Rough figures, taken from calculations and perturbed at random

Formula  Space group  System  Method  Remark  Result
rock-salt MgO  -  F on the O sublattice adjacent to the Al-on-Mg substitution  approximate HSE06  -  binding energy at E_F = the conduction band's bottom 0.58 eV
ZnTe  F-43m  substitutional P on the Te sublattice paired with the Zn vacancy  approximate HSE06  the host may rearrange around P_Te–v_Zn(+1); P_Te–v_Zn can rearrange into a lower defect  complex binding energy with E_F at the valence band's top 0.89 eV
monoclinic ZrO2  P21/c  Sr substituting for Zr directly beside a single Ge atom replacing Zr  approximate HSE06  -  binding energy of the pair in charge state -2 0.75 eV
4H-SiC  -  silicon vacancy beside a Ge_Si substitution  approximate HSE06  Ge_Si–v_Si(0) can rearrange into a lower defect; Ge_Si–v_Si can rearrange into a lower defect  location of ε(0/-1) above the valence band edge 1.5 eV
monoclinic HfO2  -  carbon at an oxygen site next to tungsten substituting for hafnium  approximate HSE06  C_O–W_Hf(+5) has rearranged away from the named sites; C_O–W_Hf can rearrange into a lower defect  charge-conserving binding energy for C_O(+3) + W_Hf(+2) → C_O–W_Hf(+5) -0.67 eV
CdTe  -  mobile interstitial Fe with charge +1, zinc-blende, unpaired electrons: 3  approximate r2SCAN  The search reached its limit of time before it had tried every likely hop, so a lower path is likelier than usual  hopping barrier for long-range diffusion (in all three dimensions) 0.08 eV
wurtzite GaN  P63mc  nearest-neighbour pair of a single P atom replacing N and Sc at a site normally held by Ga  approximate HSE06  -  binding energy (positive if they attract) (Fermi level at the conduction band's bottom) -0.09 eV
zinc-blende SiGe  F-43m  boron replacing a germanium atom paired with interstitial fluorine, an ordered alloy  approximate HSE06  B_Ge–F_i can rearrange into a lower defect; F_i can rearrange into a lower defect  binding energy associated with B_Ge(-1) + F_i(-1) → B_Ge–F_i(-2) -0.28 eV
ZnS  -  Ti interstitial, q = +1, zinc-blende, unpaired electrons: 3  approximate HSE06  If the spin changes on the way, to 1 unpaired electrons, the barrier in r2SCAN could be as low as 1.22 eV; If the spin changes on the way, to 1 unpaired electrons, the barrier in HSE06 could be as low as 1.34 eV  migration barrier (in all three dimensions) 1.29 eV
zincite (ZnO)  -  N on the O sublattice immediately neighbouring substitutional Ag on the Zn site  approximate HSE06  -  energy lowering upon pairing, Ag_Zn(-1) + N_O(0) → Ag_Zn–N_O(-1) 0.34 eV
InGaZnO4  P2/m  Si replacing a Ga atom paired with the In vacancy, an ordered alloy  approximate HSE06  Si_Ga–v_In can rearrange into a lower defect  distance of the -1/-2 level below the conduction band 1.45 eV
α-Al2O3  -  interstitial Cu next to La at a site normally held by Al  approximate HSE06  La_Al–Cu_i(+2) is lower with its parts further apart  transition level above valence band (+3/+2) 1.16 eV